| formula | symmetry | case | method | remark | result |
|---|---|---|---|---|---|
| non-crystalline Ge₁₃Sb₁₀S₇₇ | - | - | ML-r²SCAN+D3 | a learned potential made the glass | ΔE_form -0.11 eV atom⁻¹ |
| C3H3CuN2 | P21/c | (010) surface, from the bulk band edges | ML-HSE06 | - | ionisation energy 5.58 eV |
| non-crystalline 59.2TeO₂·26.1Al₂O₃·14.8La₂O₃ | - | - | ML-r²SCAN+rVV10 | a learned potential made the glass | gravimetric density 5.01 g/cc |
| Hf5Ti4CrSi4Mo | C2/m | - | ML-r²SCAN | - | formation enthalpy -0.58 eV atom⁻¹ |
| La2SiTc2Br8 | P-3m1 | - | ML-r²SCAN+rVV10 | - | me* 4.0 m_e |
| InNbO₄ | Cmcm | Nb on the In site | ML-r²SCAN with HSE06 band edges | further charges may be stable | (+1/0) thermodynamic transition level above the valence band edge 4.09 eV |
| SrHf(PO₄)₂ | C2/m | interstitial Sr, optimal growth conditions for forming the defect | ML-r²SCAN with HSE06 band edges | further charges may be stable | formation energy with the Fermi level at midgap 0.68 eV |
| (213̄2)-oriented NaTa₂B₆ surface | P6/mmm | - | ML-r²SCAN+rVV10 | - | vacuum work function 4.01 eV |
| Zn₂ZrO₄ | P4₃22 | - | ML-r²SCAN | - | me* 0.43 m_e |
| Y₄Cu₃Se₅S₂ | Imm2 | - | ML-r²SCAN+rVV10 | - | formation enthalpy -1.59 eV atom⁻¹ |
| PtOF | P1 | - | ML-HSE06 | - | predicted band-gap energy 0.92 eV |
| V₂Se₂ | P6₃/mmc | interchange of one V atom and one Se atom, charge: 0 | ML-r²SCAN+rVV10 | - | formation energy of a close antisite pair 9.00 eV |
| LiCuHgSiSe4 | I-4 | P on Se's site | ML-r²SCAN with HSE06 band edges | further charges may be stable | acceptor ionization energy (0/-1) 0.62 eV |
| Sc₃TaO₂N₂ | R3̄m | - | ML-r²SCAN | - | compression modulus 226 GPa |
| (001)-oriented ordered Hf₀.₅Zr₀.₅Fe surface | P4/mmm | - | ML-r²SCAN+rVV10 | - | vacuum work function 3.56 eV |
| CaGa2Se4 | Fddd | Se vacancy | ML-r²SCAN with HSE06 band edges | further charges may be stable | acceptor ionization energy (0/-1) 2.32 eV |